Within ML-r²SCAN+U, the (10-1) surface of K4Fe2O5 [C2/c] (from the bulk band edges) is found to have an ionization energy of 3.40 eV. a-TeO$_2$-Al$_2$O$_3$-ZrO$_2$ (17.7 mol% ZrO$_2$ and 10.5 mol% Al$_2$O$_3$, balance TeO$_2$) was studied in ML-r²SCAN+rVV10 (remark: a learned potential made the glass), where its density ρ equals 5.06 g/cc. A (120) slab of TlAgMgCdSe$_4$ [P222$_1$, No. 17] was studied in ML-r²SCAN, where its surface energy equals 0.35 J m-2. Within ML-HSE06 + SOC, the In$_{0.375}$Ga$_{0.625}$As/Al$_{0.6875}$Ga$_{0.3125}$As$_{0.8125}$Sb$_{0.1875}$ heterojunction, pseudomorphic on GaAs(001) (remark: this method failed a lab check) is found to have a conduction band offset E$_c$(Al$_{0.6875}$Ga$_{0.3125}$As$_{0.8125}$Sb$_{0.1875}$) − E$_c$(In$_{0.375}$Ga$_{0.625}$As) of 0.55 eV. V_O× in double perovskite Sr2CdWO6 [P21/c] (O-rich limit) was studied in ML-r²SCAN, where its E$_{form}$ equals 4.86 eV. CdSeO$_3$·H$_2$O [Pnma, No. 62] was studied in ML-r²SCAN+rVV10, where its bulk modulus equals 36.8 GPa. Ta$_{13}$W$_3$ [Amm2, No. 38] was studied in ML-r²SCAN+rVV10, where its rigidity modulus equals 70 GPa. a-Al$_2$O$_3$-SrO-In$_2$O$_3$ (19.8 mol% SrO and 7.2 mol% In$_2$O$_3$, balance Al$_2$O$_3$) was studied in ML-r²SCAN with HSE06's shift (remark: a learned potential made the glass; this method failed a lab check), where its predicted Tauc optical gap equals 4.58 eV. Within ML-r²SCAN with hybrid band edges, an amorphous Zr$_{0.9}$Si$_{0.1}$O$_2$/GaN stack (remark: a learned potential made the glass; this method failed a lab check) is found to have an electron injection barrier of 1.54 eV. Within ML-r²SCAN+rVV10, a neutral Se monovacancy in Cd$_5$Te$_4$Se [I-4, No. 82] (Se-rich limit) is found to have an E$_{form}$ of 3.04 eV. Within ML-r²SCAN, Sr$_2$Ca$_4$LaY$_2$In$_2$Au [P3m1, No. 156] is found to have a resistivity ρ at 300 K of 101 μΩ-cm. Within ML-r²SCAN, the (210) surface of LaCr4TaGe4 [P4/m] is found to have an E$_{vac}$ − E$_F$ of 4.02 eV. Within ML-r²SCAN+rVV10, Cu2Mo2Te5 [P21/m] is found to have a predicted bandgap of 0.00 eV. The (14-50) surface of Ag6Ga [R-3] was studied in ML-RPBE, where its RPBE ΔE$_{ads}$(*N) equals 1.74 eV. amorphous Lu42La32Zn26 oxide was studied in ML-r²SCAN+rVV10 (remark: a learned potential made the glass), where its density ρ equals 7.45 g/cc. Within ML-r²SCAN, the (21-30) surface of ZrNb2AlB8 [P6/mmm] is found to have a surface energy of 2.34 J m-2. Within ML-r²SCAN with HSE06's shift, a-HfO$_2$-Nb$_2$O$_5$-ZrO$_2$-Al$_2$O$_3$ (21.8 mol% ZrO$_2$, 18.6 mol% Nb$_2$O$_5$ and 9.6 mol% Al$_2$O$_3$, balance HfO$_2$) (remark: a learned potential made the glass; this method failed a lab check) is found to have a predicted Tauc optical gap of 4.40 eV. Within ML-r²SCAN+rVV10, Pm-3m YMg(110) on Pnma TiSi(001), fit 2 (remark: this method failed a lab check) is found to have a work of separation per unit area of 2.46 J m-2. Within an ML model of a dielectric-dependent hybrid + SOC, the β-AlIn$_{0.5}$Ga$_{0.5}$O$_3$/β-AlGaO$_3$ heterojunction, pseudomorphic on β-Al$_{0.75}$In$_{0.25}$GaO$_3$(001) (remark: this method failed a lab check) is found to have a conduction band offset E$_c$(β-AlGaO$_3$) − E$_c$(β-AlIn$_{0.5}$Ga$_{0.5}$O$_3$) of 0.75 eV. Within ML-HSE06 + SOC, the Hg$_{0.6875}$Zn$_{0.1875}$Cd$_{0.125}$S$_{0.0625}$Te$_{0.9375}$/CdTe heterojunction, pseudomorphic on MgTe(001) (remark: this method failed a lab check) is found to have a conduction band offset E$_c$(CdTe) − E$_c$(Hg$_{0.6875}$Zn$_{0.1875}$Cd$_{0.125}$S$_{0.0625}$Te$_{0.9375}$) of 0.83 eV. A (001) slab of AgBr (silver bromide) [P4/nmm, No. 129] was studied in ML-r²SCAN+rVV10, where its ionization energy equals 6.12 eV. Within ML-r²SCAN+rVV10, from the Fermi surface, Cr4Co7Ga3 [R-3m] is found to have a ⟨ħω_p⟩ of 2.00 eV. an Al(100)/CuInTe$_2$(001) junction was studied in ML-r²SCAN+rVV10 (remark: this method failed a lab check), where its work of separation per unit area equals 1.09 J m-2. WPd [I4$_1$/amd, No. 141] was studied in ML-PBEsol + SOC, where its resistivity ρ at 300 K equals 17.3 μΩ-cm.